Estimates, from a fitted model

AgBi(TaSe3)2, ML-estimated work function: 5.18 eV (RT)
CuTm2O4, ML-estimated work function: 4.46 eV (RT)
Sr3BaO, ML-estimated work function: 4.11 eV (RT)